Al2MoO6 in P4_2/mnm by ML-r²SCAN -> high-frequency dielectric constant 5.33
Sr2YFe2BO7 in Ima2 by ML-HSE06 -> high-frequency dielectric constant 3.80
ZnGa6Fe7F39 in P2_1 by ML-r2SCAN+U and HSE06 -> high-frequency dielectric constant 2.36
Co5BO5 in R3 by ML-r²SCAN -> ε_∞ (r2SCAN) 6.85